According to ML-r2SCAN+rVV10 with HSE06 band edges, the hexagonal WSe2(0001)/trigonal Pr2O2Se(0001) interface (remark: 4f levels left out) has a valence offset (film less substrate) of -0.19 eV. According to ML-r2SCAN+rVV10 with HSE06 band edges, the cubic AlAs(110)/cubic InP(100) interface has a valence offset (film less substrate) of -0.14 eV. According to ML-r2SCAN+rVV10 with HSE06 band edges, R3m BaTiO3(11-20) on F-43m BAs(110) has a valence offset (film less substrate) of -3.44 eV. At the ML-r2SCAN+rVV10 with HSE06 band edges level, the cubic CaO(100)/cubic InP(111)A interface, fit 2 shows a valence offset (film less substrate) of -2.23 eV. According to ML-r2SCAN+rVV10 with HSE06 band edges, the orthorhombic SrHfO3(010)/monoclinic La2Si2O7(011) interface has a valence offset (film less substrate) of 0.23 eV. At the ML-r2SCAN+rVV10 with HSE06 band edges level, Fm-3m Na2Te(110) on Fm-3m PbS(110) shows a valence offset (film less substrate) of -0.86 eV. At the ML-r2SCAN+rVV10 with HSE06 band edges level, P-3m1 MgI2(0001) on P21/c La2SiO5(010) shows a valence offset (film less substrate) of 0.06 eV. At the ML-r2SCAN+rVV10 with HSE06 band edges level, the rhombohedral GaF3(10-11)/cubic FeSi(100) interface shows a valence offset (film less substrate) of -5.36 eV. According to ML-r2SCAN+rVV10 with HSE06 band edges, P31c Si3N4(10-10) on C2/m Cd2V2O7(021) has a valence offset (film less substrate) of 1.66 eV. At the ML-r2SCAN+rVV10 with HSE06 band edges level, P-3m1 ZrS2(0001) on Fm-3m Li2O(111) shows a valence offset (film less substrate) of -0.48 eV. According to ML-r2SCAN+rVV10 with HSE06 band edges, the cubic Bi12GeO20(110)/cubic KCl(100) interface has a valence offset (film less substrate) of 1.25 eV. At the ML-r2SCAN+rVV10 with HSE06 band edges level, the orthorhombic BaSiO3(001)/tetragonal AgInS2(110) interface shows a valence offset (film less substrate) of -2.00 eV. At the ML-r2SCAN+rVV10 with HSE06 band edges level, the cubic NdN(100)/cubic SrZrO3(100) interface (remark: 4f levels left out) shows a valence offset (film less substrate) of 1.89 eV. At the ML-r2SCAN+rVV10 with HSE06 band edges level, Fm-3m ScN(100) on Fd-3m Ge(100) shows a valence offset (film less substrate) of -0.84 eV. At the ML-r2SCAN+rVV10 with HSE06 band edges level, I-42d ZnSnP2(110) on Immm CsS(101) shows a valence offset (film less substrate) of 0.54 eV. According to ML-r2SCAN+rVV10 with HSE06 band edges, the orthorhombic LiC(112)/cubic BaZrO3(100) interface has a valence offset (film less substrate) of -0.01 eV. At the ML-r2SCAN+rVV10 with HSE06 band edges level, the hexagonal Li3P(10-10)/orthorhombic GeS(100) interface, fit 2 shows a valence offset (film less substrate) of 0.21 eV. According to ML-r2SCAN+rVV10 with HSE06 band edges, the tetragonal SrO2(001)/cubic RuTe2(100) interface has a valence offset (film less substrate) of -0.63 eV. At the ML-r2SCAN+rVV10 with HSE06 band edges level, Cmcm AgCuS(100) on P-3m1 MgI2(0001) shows a valence offset (film less substrate) of 2.06 eV. At the ML-r2SCAN+rVV10 with HSE06 band edges level, the rhombohedral In6WO12(11-20)/cubic Mg2Sn(111) interface, fit 2 shows a valence offset (film less substrate) of -3.80 eV. According to ML-r2SCAN+rVV10 with HSE06 band edges, P-3m1 Cs2PtC2(11-20) on Pnma Sr2Ge(100) has a valence offset (film less substrate) of -0.99 eV. At the ML-r2SCAN+rVV10 with HSE06 band edges level, the trigonal Si3N4(10-10)/monoclinic YTaO4(010) interface shows a valence offset (film less substrate) of 2.63 eV. According to ML-r2SCAN+rVV10 with HSE06 band edges, the monoclinic SrGeO3(10-1)/cubic NaCl(110) interface, fit 2 has a valence offset (film less substrate) of 0.07 eV. According to ML-r2SCAN+rVV10 with HSE06 band edges, the cubic SrZrO3(100)/cubic IrAs3(100) interface has a valence offset (film less substrate) of -2.85 eV.